# Properties predicted by machine learning for known or invented materials

At the ML-r²SCAN+rVV10 with HSE06 band edges level, ζ-Fe2N-type W2C(101) deposited on rhombohedral CuAlO2(01-12) (remark: this method failed a lab check) shows an electron barrier of 1.57 eV.

At the ML-r²SCAN+rVV10 with HSE06 band edges level, face-centered cubic Al(110) deposited on cubic InSb(110) (remark: this method failed a lab check) shows an electron barrier of -0.16 eV.

According to ML-r²SCAN+rVV10 with HSE06 band edges, face-centered cubic Pt(100) deposited on orthorhombic NdBO3(101) (remark: this method failed a lab check; 4f levels left out) has an electron barrier of 3.86 eV.

According to ML-r²SCAN+rVV10 with HSE06 band edges, tetragonal CuAu(101) deposited on monoclinic Al2O3(100) (remark: this method failed a lab check) has an electron barrier of 2.89 eV.